Properties predicted by machine learning for known or invented materials

Q: What does ML-r2SCAN with HSE06 band edges give for a Ga antisite on the Co site in Co₃Ga₅O₁₂ in Ia-3d (remark: further charges may be stable)?
A: The transition level above valence band (+1/0) is 1.26 eV.

Q: What does ML-r2SCAN+rVV10 give for Al(110)/Zr₃AlN(001) (remark: this method failed a lab check)?
A: The work of separation is 2.79 J/m².

Q: What does ML-r2SCAN give for melt-quenched amorphous AlMgSiTiOx (Al:Mg:Si:Ti = 65:19:12:4) (remark: a learned potential made the glass)?
A: The estimated gap with tail states is 3.45 eV.

Task: estimate the ML-r2SCAN+rVV10 result for MgSc₄TlHg₂Bi₂ in Imm2.
Answer: shear modulus 32.2 GPa

Q: What does ML-r2SCAN give for Cd₂GeO₄ (cadmium orthogermanate) in I4₁/amd?
A: The mean linear thermal expansion at 300 K is 7.0 ppm/K.

Q: What does ML-r2SCAN give for a neutral vanadium vacancy in V₄Co₂N in Fd-3m (V-rich)?
A: The formation energy is 2.57 eV.

Task: estimate the ML-r2SCAN result for a neutral La vacancy in LaRu₃B₂ in P6/mmm (La-rich).
Answer: formation energy 3.78 eV

Q: What does ML-r2SCAN give for a (101)-oriented surface of Mn₅Ti in C2/m?
A: The work function is 3.82 eV.

Q: What does ML-r2SCAN+rVV10 give for I4/mmm Cs2HgO2(101) on P42/nmc HfO2(100) (remark: this method failed a lab check)?
A: The work of separation is 0.88 J/m².

Task: estimate the ML-RPBE result for the (110) surface of ZnAl2GeAs4 in I-42m.
Answer: adsorption energy of CH3 by RPBE 0.65 eV

Q: What does an ML model of the study of a defect (r2SCAN, against HSE06's band edges) give for an Ir-on-Ge substitution in Zn₂Ge₂SbAs₃ in Amm2 (remark: further charges may be stable)?
A: The defect's formation energy in mid-gap, under the growth that favours it is 2.39 eV.

Q: What does ML-HSE06 on a learned potential's paths give for Tl diffusion via vacancies in Tl₂U₂S₅ in Cmce (ion charge: 3, path: the easiest)?
A: The migration barrier is 0.53 eV.

Task: estimate the ML-r2SCAN result for a (21-31)-oriented surface of Sr₂Mg₆Fe₂Ni₃Ir₄ in P6/mmm.
Answer: adsorption energy of C by r2SCAN 1.73 eV

Task: estimate the ML-r2SCAN with HSE06's shift result for melt-quenched amorphous GeNbScOx (Ge:Nb:Sc = 51:26:23) (remark: a learned potential made the glass; this method failed a lab check).
Answer: estimated Tauc gap 4.66 eV

Q: What does ML-r2SCAN+rVV10 give for BAl₃Sb₄ in P-43m?
A: The shear modulus is 36.9 GPa.

Q: What does ML-r2SCAN give for Cu₂₄Ti₄Mo₃ReSe₃₂ in I-42m?
A: The estimated band gap is 0.00 eV.

Task: estimate the ML-r2SCAN result for ScReSi2 in Pbam.
Answer: estimated band gap 0.00 eV

Task: estimate the ML-r2SCAN result for Mg₄AuSn₃ in P4/mmm.
Answer: plasma frequency 8.53 eV

Task: estimate the ML-HSE06 result for Al on In's site in InAlO3 in R3c (remark: further charges may be stable).
Answer: transition level above valence band (0/-1) 4.63 eV

Q: What does ML-HSE06 give for Fr₂MgCu₃F₁₂ in R-3m?
A: The estimated band gap is 0.00 eV.

Task: estimate the ML-r2SCAN+rVV10 on a learned potential's paths result for Ge migration by the interstitial mechanism in Be2GeSiAs4 in I-4 (charge: 2, path: the easiest).
Answer: migration barrier 0.76 eV

Task: estimate the ML-r2SCAN result for Ti₃Au on a 6H-SiC(000-1) substrate.
Answer: interface energy 1.19 J/m²

Task: estimate the ML-r2SCAN with HSE06 band edges result for As on O's site in CaGeIrO5 in C2/c (remark: further charges may be stable).
Answer: transition level above valence band (0/-1) 0.97 eV

Task: estimate the ML-r2SCAN result for a neutral O vacancy in BaAl₁₀CdIn₆B₂O₂₉ in C2 (O-rich).
Answer: formation energy 4.79 eV

Task: estimate the ML-HSE06 result for CaThO₃ in R-3.
Answer: electronic permittivity 3.60

Q: What does ML-r2SCAN with hybrid band edges give for an a-Al₀.₆In₀.₄O₁.₂₉N₀.₁₄ gate dielectric on GaN (remark: a learned potential made the glass; this method failed a lab check)?
A: The electron barrier is -0.15 eV.

Q: What does ML-r2SCAN give for Zn6Si2Sn3GeP12 in P-1 (at 300 K)?
A: The isotopically pure lattice thermal conductivity is 21.6 W/(m K).

Q: What does ML-r2SCAN+rVV10 with HSE06 band edges give for SnTe(100) on top of CdAs₂O₆(10-10)?
A: The valence offset (film less substrate) is 4.51 eV.

Q: What does ML-r2SCAN give for a (20-21)-oriented surface of Sr₂AgIn₆ in P-3m1?
A: The work function is 3.50 eV.

Q: What does ML-r2SCAN give for Ti₈Ga₅Cu₈Ge₅ in F-43m?
A: The phonon-limited resistivity at 300 K is 113 μΩ cm.

Q: What does ML-r2SCAN give for a (10-10)-oriented surface of Ca₄ZnAs₂N in P6₃/mmc?
A: The surface energy is 0.72 J/m2.

Task: estimate the ML-r2SCAN result for Sr₃CaTa₂O₉ in P2₁/c.
Answer: electronic permittivity by r2SCAN 3.96